Values estimated by a neural network for materials that may not exist

RuY2LaSr (space group P4/mmm) | ML-r²SCAN | Drude plasma frequency: 2.8 eV
(110)-oriented Ni2TiB2 surface (space group Fddd) | ML-r²SCAN | work function: 4.7 eV
(001)-oriented TaHf2GaO8 surface (space group I-42m) | ML-PBEsol | surface energy γ: 1.2 J/m2
YNi3 deposited on Ge(001) | ML-r2SCAN with HSE06 band edges (remark: this method failed a lab check) | n-type Schottky barrier: 0.3 eV
MgLa deposited on diamond(001) | ML-r2SCAN with HSE06 band edges (remark: this method failed a lab check) | n-type Schottky barrier: 4.4 eV
NaSiC2 (space group F-43m), Na and Si on each other's sites, charge: 0 | ML-r²SCAN | close anti-site pair energy: 2.5 eV
a-Sr0.36Mg0.35Si0.29O0.89N0.27 | ML-r²SCAN (remark: a learned potential made the glass) | estimated E_g including tail states: 2.6 eV
GaIrTa (space group P-6m2) | ML-r2SCAN, quasi-harmonic to first order | average linear CTE at 300 K (r2SCAN): 8 ×10⁻⁶ K⁻¹